Properties predicted by machine learning

Cd0.625Zn0.375Se/Ga0.3125In0.6875P interface, strained to InP (001) / ML-HSE06 + SOC (remark: this method failed a lab check) / electron barrier from the first layer into the second layer: 0.19 eV
LaAu4Sb (F-43m) / ML-r2SCAN / ΔEf: -0.48 eV atom⁻¹
CuAl2 on InGaAs2(001) / ML-r2SCAN with HSE06 band edges (remark: this method failed a lab check) / electron Schottky barrier: -0.14 eV
O24Sb9Sr4Ta3 (C2/m, #12) / ML-r2SCAN+U / shear modulus G: 30.6 GPa